crystal & functional & remark & elastic modulus (E) [GPa] \\
\hline
glassy Si$_{0.44}$B$_{0.25}$Al$_{0.21}$Mg$_{0.1}$O$_{x}$N$_{y}$ (N/(N+O) = 0.2) & ML-r2SCAN+rVV10 & a learned potential made the glass & 95 \\
amorphous Sr45Al36Fe19 oxide & ML-r2SCAN+rVV10 & a learned potential made the glass & 72 \\
amorphous Al82Lu18 oxide & ML-r2SCAN+rVV10 & a learned potential made the glass & 143 \\
glassy B$_{26}$C$_{11}$Co$_{21}$Si$_{42}$ (density 2.394 g/cm³) & ML-r2SCAN+rVV10 & a learned potential made the glass & 172 \\
amorphous Co72B13Mo15 & ML-DFT (r2SCAN) & a learned potential made the glass; the modulus is about 15% above a fully relaxed glass's & 175 \\
glassy Co$_{7}$H$_{24}$Si$_{69}$ (density 2.288 g/cm³) & ML-r2SCAN+rVV10 & a learned potential made the glass & 102 \\
glassy Hf$_{0.91}$Y$_{0.09}$O$_{1.955}$ & ML-r2SCAN+rVV10 & a learned potential made the glass & 148 \\
amorphous Sn52Ga24Ge24 oxide & ML-r2SCAN+rVV10 & a learned potential made the glass & 113 \\
glassy As$_{31}$Mg$_{55}$S$_{6}$Si$_{8}$ & ML-r2SCAN+rVV10 & a learned potential made the glass & 54 \\
melt-quenched amorphous B$_{15}$Nb$_{56}$Ti$_{20}$Zr$_{9}$ & ML-DFT (r2SCAN) & a learned potential made the glass; the modulus is about 15% above a fully relaxed glass's & 113 \\
amorphous Y75Mo25 oxynitride with 32% N & ML-r2SCAN+rVV10 & a learned potential made the glass & 108 \\
amorphous Zr51Y29Bi20 oxide & ML-r2SCAN+rVV10 & a learned potential made the glass & 107 \\
glassy Ge$_{6}$S$_{66}$Se$_{23}$Te$_{5}$ & ML-r2SCAN+rVV10 & a learned potential made the glass & 11.0 \\
glassy S$_{35}$Sb$_{18}$Si$_{47}$ & ML-r2SCAN+rVV10 & a learned potential made the glass & 40.9 \\
glassy Ga$_{2}$O$_{3}$-SnO$_{2}$-ZrO$_{2}$-MgO (26.8 mol% ZrO$_{2}$, 22 mol% Ga$_{2}$O$_{3}$ and 8.5 mol% MgO, balance SnO$_{2}$) & ML-r2SCAN+rVV10 & a learned potential made the glass & 128 \\
glassy La$_{0.7}$Mg$_{0.21}$Sr$_{0.09}$O$_{x}$N$_{y}$ (N/(N+O) = 0.55) & ML-r2SCAN+rVV10 & a learned potential made the glass & 66 \\
glassy Ge$_{17}$Se$_{41}$Zn$_{42}$ & ML-r2SCAN+rVV10 & a learned potential made the glass & 45.6 \\
glassy Al$_{0.87}$La$_{0.08}$B$_{0.05}$O$_{x}$N$_{y}$ (N/(N+O) = 0.41) & ML-r2SCAN+rVV10 & a learned potential made the glass & 167 \\
amorphous Ge30Sb23Te47 & ML-r2SCAN+rVV10 & a learned potential made the glass & 26.6 \\
amorphous As30Al16Se54 & ML-r2SCAN+rVV10 & a learned potential made the glass & 22.2 \\
glassy Si$_{48}$Te$_{52}$ & ML-r2SCAN+rVV10 & a learned potential made the glass & 26.7 \\
glassy In$_{2}$O$_{3}$-SiO$_{2}$-MgO (38.2 mol% SiO$_{2}$ and 14.7 mol% MgO, balance In$_{2}$O$_{3}$) & ML-r2SCAN+rVV10 & a learned potential made the glass & 98 \\
glassy La$_{2}$O$_{3}$-Na$_{2}$O (39 mol% Na$_{2}$O, balance La$_{2}$O$_{3}$) & ML-r2SCAN+rVV10 & a learned potential made the glass & 59 \\
glassy N$_{0.44}$H$_{0.25}$Si$_{0.18}$B$_{0.13}$ (density 1.950 g/cm³) & ML-r2SCAN+rVV10 & a learned potential made the glass & 89 \\
amorphous Hf51Y29Zr20 oxide & ML-r2SCAN+rVV10 & a learned potential made the glass & 137 \\
glassy ZrO$_{2}$-TiO$_{2}$-Al$_{2}$O$_{3}$-HfO$_{2}$ (29 mol% TiO$_{2}$, 8.6 mol% HfO$_{2}$ and 7.5 mol% Al$_{2}$O$_{3}$, balance ZrO$_{2}$) & ML-r2SCAN+rVV10 & a learned potential made the glass & 138 \\
glassy Lu$_{2}$O$_{3}$-GeO$_{2}$-P$_{2}$O$_{5}$ (26.1 mol% GeO$_{2}$ and 9.6 mol% P$_{2}$O$_{5}$, balance Lu$_{2}$O$_{3}$) & ML-r2SCAN+rVV10 & a learned potential made the glass & 104 \\
glassy Si$_{0.86}$C$_{0.08}$H$_{0.06}$ (density 2.347 g/cm³) & ML-r2SCAN+rVV10 & a learned potential made the glass & 121 \\
glassy H$_{19}$O$_{8}$Si$_{73}$ (density 2.123 g/cm³) & ML-r2SCAN+rVV10 & a learned potential made the glass & 82 \\
glassy Ta$_{2}$O$_{5}$-Al$_{2}$O$_{3}$-Bi$_{2}$O$_{3}$ (41 mol% Al$_{2}$O$_{3}$ and 18 mol% Bi$_{2}$O$_{3}$, balance Ta$_{2}$O$_{5}$) & ML-r2SCAN+rVV10 & a learned potential made the glass & 95 \\
glassy Sb$_{16}$Si$_{17}$Te$_{67}$ & ML-r2SCAN+rVV10 & a learned potential made the glass & 17.8 \\
amorphous Hf67Ta28Al5 oxide & ML-r2SCAN+rVV10 & a learned potential made the glass & 135 \\